Learned estimates of DFT results for materials that may not exist (not calculations).

| Formula | Space group | System | Method | Ionization energy [eV] |
|---|---|---|---|---|
| Rb4LiVWO4F8 | P21/m, no. 11 | (001)-oriented surface | ML-r2SCAN+rVV10 | 6.18 |
| Ba2VN3 | C2/c, no. 15 | (010)-oriented surface | ML-DFT (r2SCAN) | 2.03 |